Rough figures, taken from calculations and perturbed at random.

The value we adopt for the approximate r2SCAN+rVV10 with HSE06 band edges barrier height for holes going from the film to the substrate of LaOCl (001)/Li2S (111) is about -2.90 eV.
The short answer is that the approximate r2SCAN+rVV10 with HSE06 band edges barrier height for holes going from the film to the substrate for C2/c Lu2SiO5(10-1) on F-43m InAs(110) is -3.23 eV.
Here the barrier height for holes going from the film to the substrate for SiC (110) (F-43m)/Y2O3 (110) is given by approximate r2SCAN+rVV10 with HSE06 band edges as about 2.37 eV.
The entry for MgSb2O6 (100)/BaZrO3 (100) records the approximate r2SCAN+rVV10 with HSE06 band edges barrier height for holes going from the film to the substrate as -0.80 eV.
The barrier height for holes going from the film to the substrate for SrSb2O6 (10-11)/Ta2O5 (100), according to approximate r2SCAN+rVV10 with HSE06 band edges, is about -1.03 eV.
According to approximate r2SCAN+rVV10 with HSE06 band edges, the barrier height for holes going from the film to the substrate for cubic GaN (110)/cubic ZrO2 (111) equals about 1.5 eV.
Approximate r2SCAN+rVV10 with HSE06 band edges puts the barrier height for holes going from the film to the substrate for CaMg2As2 (0001)/Ga2AsP (100) [zincblende (110)] at about -0.08 eV.
With approximate r2SCAN+rVV10 with HSE06 band edges, the barrier height for holes going from the film to the substrate for cubic GeTe (110)/zinc-blende BN (110) is 4.0 eV.
In the approximate r2SCAN+rVV10 with HSE06 band edges description of P63/mmc K3Sb(0001) on P63/mmc MoSe2(0001), the barrier height for holes going from the film to the substrate is about 0.9 eV.
What does approximate r2SCAN+rVV10 with HSE06 band edges give for the barrier height for holes going from the film to the substrate of P21/c ZrO2(110) on P4/nbm BaAl2Te4(100)? -1.40 eV.
The value we adopt for the approximate r2SCAN+rVV10 with HSE06 band edges barrier height for holes going from the film to the substrate of I-42m Cu2HgSiTe4(001) on R-3m NaYS2(10-14) is 1.5 eV.
The barrier height for holes going from the film to the substrate obtained with approximate r2SCAN+rVV10 with HSE06 band edges for AlInP2 (100) [zincblende (110)]/BaTi2O5 (10-1) is about 2.25 eV.
Going by approximate r2SCAN+rVV10 with HSE06 band edges, the barrier height for holes going from the film to the substrate for KLaTe2 (10-14)/LaP (100) should be about -0.82 eV.
Next is PbTi3O7 (001)/CaMoO4 (112), where approximate r2SCAN+rVV10 with HSE06 band edges puts the barrier height for holes going from the film to the substrate at 1.78 eV.
If approximate r2SCAN+rVV10 with HSE06 band edges is used for cubic C (110)/La2SiO5 (100), the resulting barrier height for holes going from the film to the substrate is about 1.4 eV.
The approximate r2SCAN+rVV10 with HSE06 band edges data give the barrier height for holes going from the film to the substrate for BiCuS2 (001)/BaMg2Bi2 (10-11) as -1.26 eV.
In approximate r2SCAN+rVV10 with HSE06 band edges, the barrier height for holes going from the film to the substrate associated with F-43m CdS(110) on P4mm PbTiO3(100) is 0.68 eV.
